Estimated by a model fitted to DFT

## Hf0.5Zr0.5O2 in hafnia's polar orthorhombic form, with Hf and Zr in alternate (001) planes, Ge on Zr's site next to S on O's site
estimated HSE06 results
remark: shallow levels aren't counted
location of ε(+8/+6) above the valence band edge: 0.42 eV

## beta-Ga2O3, Ni interstitial directly beside Lu occupying one Ga site
ML-predicted HSE06 results
remark: shallow levels aren't counted
ε(+1/0) above the valence band maximum: 3.22 eV